Rough figures, taken from calculations and perturbed at random

Crystal; Symmetry; Case; Functional; Remark; Result
wurtzite GaN; #186; Li_i–Sc_Ga complex; approximate HSE06; -; binding energy (energy cost of separating the pair) for Fermi energy at the valence band edge -0.12 eV
diamond-cubic Ge; Fd-3m; Ga on Ge's site next to S on Ge's site; approximate HSE06; -; binding energy (energy cost of separating the pair) for Ga_Ge (q = -1) + S_Ge (q = +2) -> (Ga_Ge-S_Ge) (q = +1) 1.3 eV
alpha-Al2O3; -; v_Al–Ga_Al complex; approximate HSE06; "Ga_Al–v_Al can rearrange into a lower defect; v_Al can rearrange into a lower defect"; binding energy (energy cost of separating the pair) for Ga_Al (q = 0) + v_Al (q = -1) -> (Ga_Al-v_Al) (q = -1) -0.24 eV
ferroelectric orthorhombic HfO2; -; O_i–Ti_Hf complex; approximate HSE06; -; binding energy (energy cost of separating the pair) for Ti_Hf (q = -1) + O_i (q = -2) -> (Ti_Hf-O_i) (q = -3) -0.07 eV
α-quartz O2Si; #154; P_Si–N_O complex; approximate HSE06; -; binding energy (energy cost of separating the pair) for Fermi energy at mid-gap 2.24 eV
ordered Hf0.5Zr0.5O2; #7; Si_Hf–Al_Hf complex, an ordered alloy; approximate HSE06; -; binding energy (energy cost of separating the pair) for neutral defects 1.13 eV
beta-N4Si3; -; Ti_Si–B_Si complex; approximate HSE06; -; binding energy (energy cost of separating the pair) for Fermi energy at the conduction band edge -0.35 eV
cubic GaP; -; v_Ga–Zn_Ga complex; approximate HSE06; "the host may rearrange around Zn_Ga–v_Ga(-2); Zn_Ga–v_Ga can rearrange into a lower defect; v_Ga can rearrange into a lower defect"; binding energy (energy cost of separating the pair) for Zn_Ga (q = -1) + v_Ga (q = -1) -> (Zn_Ga-v_Ga) (q = -2) -0.14 eV
zinc-blende CSi; -; H_i–Al_Si complex; approximate HSE06; -; binding energy (energy cost of separating the pair) for Al_Si (q = -1) + H_i (q = +1) -> (Al_Si-H_i) (q = 0) 0.53 eV
bixbyite In2O3; Ia-3; C on O's site next to Mg on In's site; approximate HSE06; "C_O–Mg_In(+3) has rearranged away from the named sites; the host may rearrange around C_O(+4)"; binding energy (energy cost of separating the pair) for C_O (q = +4) + Mg_In (q = -1) -> (C_O-Mg_In) (q = +3) 2.25 eV
baddeleyite (O2Zr); -; Ti_Zr–Ge_Zr complex; approximate HSE06; -; binding energy (energy cost of separating the pair) for Ge_Zr (q = +1) + Ti_Zr (q = 0) -> (Ge_Zr-Ti_Zr) (q = +1) 0.09 eV
tetragonal OSn; -; Y_Sn–Y_Sn complex; approximate HSE06; -; binding energy (energy cost of separating the pair) for Fermi energy at mid-gap 0.3 eV